Estimates, from a fitted model

For each compound: ML-estimated band gap energy [eV]; ML-estimated Young's modulus [GPa]
Sb2Se2.7S0.3, 1.17 35
CuAl0.53Ga0.47Te2 (copper aluminum gallium telluride), 1.58 64
AlZrCl7 (aluminum zirconium chloride), 4.60 21
Gd4Ti3Ni3Ge2O19, 2.90 190
BaIr2Se1.6P0.4, 0.98 100
PAg(NO4)2, 3.14 22
Sr0.21Pb0.79Se (strontium lead selenide), 0.70 65
In0.61Ga1.39HgSe4 (indium gallium mercury selenide), 1.84 50
Sr2.85Ba0.15AlAs3 (strontium barium aluminum arsenide), 1.25 65
Cmce Cs2CuCl3Br, 1.96 17
AgGaSi0.95Sn0.05S4, 3.26 56
InP0.7Sb0.3, 0.82 74
CsTb2CuSe4 (cesium terbium copper selenide), 1.57 64
LiAlS2 (lithium aluminum sulfide), 4.84 60
K0.6Cs0.4Cl (potassium cesium chloride), 8.23 21
Li0.3Zn0.5Ge1.5Ga0.7N3, 3.28 230
Na2Ir3Se3O16, 1.61 75
Sr2LaSbO6, 4.04 150
Fd-3m K0.8Cs0.2NbWO6, 3.42 120
Cmc21 YCd2InTe4.6O0.4, 1.31 40
RbGe3AsS5, 2.37 32
PrSmO3, 4.70 160
Cu2HgMn0.99Sn0.01Se4, 0.73 49
Cs4Pr2CdPdO8, 1.90 76